| Compound | Space group | Case | Functional | Remark | Result |
|---|---|---|---|---|---|
| P-3m1 SrMg2As2(0001) on P21/c XeF4(100) | - | - | ML-r²SCAN+rVV10 | this method failed a lab check | work of separation 3.1 J/m² |
| Bi2Pd2Ba | I4/mmm | - | ML-r²SCAN+rVV10 | - | predicted band gap 0.0 eV |
| Hg6Na6Te5S10 | I41md | - | ML-HSEsol | - | predicted band gap 1.6 eV |
| Ag2Cu6TlSb3S12 | P-1 | - | ML-r²SCAN | - | mean linear thermal expansion at 300 K 14 ppm/K |
| Bi2ZrSnO6 | R3m | - | ML-r²SCAN | - | electronic permittivity by r2SCAN 6.2 |
| GaRePoGe2 | P4/mbm | - | ML-HSE06 | - | predicted band gap 0.1 eV |
| Pb6GeO8 | F-43m | - | ML-HSE06 | - | predicted band gap 3.2 eV |
| Mo(110)/La2SiO5(−101) (X1 oxyorthosilicate structure) | - | - | ML-r²SCAN+rVV10 with HSE06 band edges | - | electron barrier 2.2 eV |
| Cd3Cs2Se4 | Ibam | - | ML-r²SCAN | - | electronic permittivity by r2SCAN 4.9 |
| La3Al | Pm-3m | - | ML-r²SCAN | - | bulk modulus 38 GPa |
| Mg(0001)/ML WSSe (S side down) | - | - | ML-r²SCAN+rVV10 with HSE06 band edges | this method failed a lab check | electron barrier 0.3 eV |
| Ca2HfO4 | Pbca | - | ML-r²SCAN, quasi-harmonic to first order | - | mean linear thermal expansion at 300 K by r2SCAN 8 10⁻⁶/K |
| Pd(111)/MgO(001) (rock salt structure) | - | - | ML-r²SCAN+rVV10 with HSE06 band edges | - | electron barrier 4.1 eV |
| ZnK2SiS2Se2 | P21/c | - | ML-r²SCANh | without LO-TO splitting | highest zone-center phonon 533 cm-1 |
| Sc3Y4La8Se15 | I4/mmm | - | ML-r²SCAN+rVV10 | - | bulk modulus 78 GPa |
| GaSb0.4375As0.5625/Sn0.09375Ge0.90625 interface, pseudomorphic on In0.125Ga0.875As(001) | - | - | ML-HSE06 + spin-orbit coupling | this method failed a lab check | hole barrier from the first layer into the second -0.2 eV |
| AlLi2BS4 | I-4 | point defect V_{S}, growth conditions giving the lowest defect formation energy | ML-r²SCAN with HSE06 band edges | further charges may be stable | formation energy with Fermi level in mid gap 3.0 eV |
| YCoNi | P-6m2 | - | ML-r²SCAN | - | plasma frequency 2.3 eV |
| Re3Rb2S6 | C2/c | - | ML-r²SCAN+rVV10 | - | shear modulus 21 GPa |
| Zr5Ge3C | P63/mcm | - | ML-r²SCAN | - | bulk modulus 141 GPa |
| NiInO2 | P63/mmc | - | ML-r²SCANh | - | electronic permittivity 5.5 |
| Cu4Pt3CrLa2 | P4/mmm | - | ML-r²SCAN | - | shear modulus 37 GPa |
| amorphous La55As45 oxynitride with 20% N | - | - | an ML model of a learned potential | - | density 5.4 g/cm³ |
| Bi2K2CsBr9 | P2221 | - | ML-r²SCAN+rVV10 | - | electron effective mass 0.7 m_e |